Surrogate-model predictions

| Compound | Functional | Remark | Result |
|---|---|---|---|
| Cd(0001)/Ti-terminated Ti5Si3(10−11) (Mn5Si3 type) interface | ML-estimated r2SCAN+rVV10 | this method has passed no lab check, and failed one on pairs that react | separation work 2.12 J/m^2 |
| Ni(001)/LaGaO3(010) (orthorhombic perovskite type) interface | ML-estimated r2SCAN+rVV10 | this method failed a lab check: a work of adhesion's change between two substrates | separation work 2.42 J/m^2 |
| Pm-3m ScAl3(110) on P63/mmc Os(0001) | ML-estimated r2SCAN+rVV10 | - | ideal work of separation (W_sep) 3.89 J/m^2 |
| orthorhombic GaO2H(100) on a cubic CdTe(100) substrate | ML-estimated r2SCAN+rVV10 | - | ideal work of separation (W_sep) 0.44 J/m^2 |